Estimates, from a fitted model

# ML-estimated thermal conductivity [W/(cm K)]; ML-estimated Debye temperature Θ_D [kelvins]; ML-estimated rigidity modulus [gigapascals]; ML-estimated formation enthalpy [eV/atom]; ML-estimated Young's modulus [GPa]
scandium aluminum nitride Sc₀.₀₇Al₀.₉₃N 0.159 896 111 -1.66 279
Sr₂SiS₄ 0.0125 274 19.9 -1.84 49.9
Rb3AlP2 0.0106 181 8.8 -0.64 23.1
LiKLuF5 0.0166 308 22.8 -3.75 57
thallium aluminum sulfide TlAlS₂ 0.0105 200 16.3 -1.02 40.5
calcium erbium germanide Ca₄.₂₁Er₀.₇₉Ge₄ 0.0360 315 35.9 -0.74 85
potassium lanthanum titanium sulfide KLaTi₂S₆ 0.0073 281 23.2 -1.75 58
Zn3Ag4TeSeS7 0.00431 221 17.8 -0.41 48.6
Mg₄ErB₃O₁₀ 0.0346 628 68 -3.12 172
CdBiSeO 0.0097 187 23.9 -0.84 62
DyFeSi2O7 0.0455 554 70 -3.02 180
TaSe2Cl6 0.0109 139 6.4 -1.02 16.5
BaH₄SeO₆ 0.0112 270 13.1 -1.48 33.9
Sb8Cl2S11 0.0098 204 15.5 -0.37 37.0
PH₁₄CN₃O₇ 0.0112 358 9.3 -1.01 23.4
ytterbium chromium molybdenum oxide YbCrMoO₆ (P-31c, trigonal) 0.0348 426 64 -2.65 169
HfBiIr intermetallic (F-43m, cubic) 0.0485 231 65 -0.77 166
P0.2V1.8O5 0.0297 473 38.8 -2.36 102
lithium praseodymium selenide LiPrSe₂ 0.0168 246 25.7 -1.90 64
Tb5(GeSb)2 0.0269 247 40.4 -1.11 101
Eu2Si2O7 0.0499 429 54 -3.37 151
SrTeSe4 (Cmcm) 0.0075 180 14.2 -0.75 35.8
tantalum zinc selenide Ta₂ZnSe₆ (C2/m, monoclinic) 0.0237 183 19.7 -0.81 49.5
strontium calcium hafnium nitride Sr₀.₉₆Ca₀.₀₄HfN₂ 0.055 471 119 -1.63 275